{"compound": "molybdenum(IV) oxide", "space_group": "R3m", "system": "interstitial oxygen (O_i) diffusion, path: the easiest", "method": "ML-r2SCAN+rVV10 on a learned potential's paths", "migration energy ΔEm [eV]": 0.6}